Estimates for ideal, clean interfaces

film of nickel carbide (11-23) [R-3c] on YGa2(11-20) [P6/mmm]
functional: surrogate r2SCAN+rVV10
work of separation: 3.37 J/m²

P-6m2 MoP(10-11) on Pmmn TaNi3(001)
functional: surrogate r2SCAN+rVV10
work of separation: 4.67 J/m²

film of hafnium digermanide (001) [Cmcm] on scandium digermanide (010) [Cmcm]
functional: surrogate r2SCAN+rVV10
work of separation: 2.25 J/m²

film of platinum diselenide (0001) [P-3m1] on Ba2ZnO3(001) [C2/c]
functional: surrogate r2SCAN+rVV10
remark: this method failed a lab check: work of separation
work of separation: 0.46 J/m²

film of iron platinum (001) [P4/mmm] on YRh2(111) [Fd-3m]
functional: surrogate r2SCAN+rVV10
work of separation: 3.63 J/m²

Pm-3m Ti3AlN(100) on R-3m RbYS2(0001)
functional: surrogate r2SCAN+rVV10
remark: this method failed a lab check: work of separation
work of separation: 0.26 J/m²

Pnma CaZrO3(100) on Fm-3m Rb2S(110)
functional: surrogate r2SCAN+rVV10
work of separation: 0.89 J/m²

film of BaMoO3(100) [Pm-3m] on calcium stannate (0001) [R-3]
functional: surrogate r2SCAN+rVV10
remark: this method failed a lab check: work of separation
work of separation: 1.28 J/m²

film of Pd3S(110) [Cmcm] on silver metasilicate (011) [P212121]
functional: surrogate r2SCAN+rVV10
remark: this method failed a lab check: work of separation
work of separation: 1.8 J/m²

interface between silver(001) and Sn-terminated zirconium tin carbide (0001)
functional: surrogate r2SCAN+rVV10
remark: this method has passed no lab check, and failed one on pairs that react
work of separation: 2.01 J/m²

film of nickel diantimonide (010) [Pnnm] on arsenic triselenide (010) [P21/c]
functional: surrogate r2SCAN+rVV10
remark: this method failed a lab check: work of separation
work of separation: 0.33 J/m²

film of Nb5N6(0001) [P63/mcm] on niobium diarsenide (10-1) [C2/m]
functional: surrogate r2SCAN+rVV10
work of separation: 2.19 J/m²

Pnnm Ti2Se(110) on P63/mmc MoTe2(0001)
functional: surrogate r2SCAN+rVV10
remark: this method failed a lab check: work of separation
work of separation: 1.34 J/m²

film of cobalt(100) [Fm-3m] on pentavanadium trisilicide (110) [I4/mcm]
functional: surrogate r2SCAN+rVV10
work of separation: 4.85 J/m²

film of lutetium monosulfide (100) [Fm-3m] on copper germanide (001) [Pmmn]
functional: surrogate r2SCAN+rVV10
work of separation: 1.82 J/m²

Pnma IrGe(101) on Fm-3m LuS(100)
functional: surrogate r2SCAN+rVV10
work of separation: 2.28 J/m²

I4/mcm CuAl2(110) on P-3m1 Sc2C(0001)
functional: surrogate r2SCAN+rVV10
work of separation: 2.74 J/m²

film of titanium nitride (100) [Fm-3m] on titanium aluminide (110) [P4/mmm]
functional: surrogate r2SCAN+rVV10
work of separation: 2.04 J/m²

film of cadmium diarsenide (100) [I4122] on gallium nitride (110) [F-43m]
functional: surrogate r2SCAN+rVV10
work of separation: 1.08 J/m²

film of iron monosilicide (100) [P213] on silver gallium selenide (101) [I-42d]
functional: surrogate r2SCAN+rVV10
work of separation: 1.43 J/m²

film of titanium carbide (100) [Fm-3m] on nickel(100) [Fm-3m]
functional: surrogate r2SCAN+rVV10
work of separation: 3.59 J/m²

film of silver(110) [Fm-3m] on yttrium platinum antimonide (110) [F-43m]
functional: surrogate r2SCAN+rVV10
remark: this method failed a lab check: work of separation
work of separation: 1.71 J/m²

P63/mmc Re(0001) on P63/mmc WSe2(0001)
functional: surrogate r2SCAN+rVV10
remark: this method failed a lab check: work of separation
work of separation: 1.07 J/m²

film of MgAu(100) [Pm-3m] on VRh3(100) [Pm-3m]
functional: surrogate r2SCAN+rVV10
work of separation: 3.24 J/m²